Properties predicted by machine learning for real and hypothetical materials (not simulated directly):

Al₆CON₄ (1 2 1) surface (space group P2₁) by ML-r²SCAN → surface energy γ 2.26 J/m2
SnPd₂In₃ (1 0 0) surface (space group Cmcm) by ML-r²SCAN → surface energy γ 0.80 J/m2
Sc₄Mg₃Si₂ (1 0 0) surface (space group P2/m) by ML-r²SCAN → surface energy γ 1.02 J/m2
LaBiO (1 1 1̄) surface (space group P2₁/m) by ML-r²SCAN → surface energy γ 0.56 J/m2